Approximate values from a learned model for real and hypothetical materials (not first-principles results)

LiHfNb2Mo2 (P6_3/mmc), (20-21) face; ML-r²SCAN+rVV10; E_surf 2.4 J/m2
Cu2BeSnTe4 (I-4), (100) face; ML-r2SCAN; E_surf 0.6 J/m2
LiPtP (P6_3/mmc), (20-23) face; ML-r²SCAN+rVV10; E_surf 0.8 J/m2
MgAl2Se4 (Pnma), (100) surface; ML-r²SCAN+rVV10; E_surf 0.6 J/m2
NiP3 (I4/mmm), (001) surface; ML-r2SCAN; E_surf 0.7 J/m2
TlSbSe (Pnma), (201) face; ML-r²SCAN+rVV10; E_surf 0.4 J/m2
Ru5CuAl6 (P-3m1), (0001) face; ML-r2SCAN; E_surf 2.3 J/m2
SbBSeS3 (P-1), (001) surface; ML-r²SCAN+rVV10; E_surf 0.1 J/m2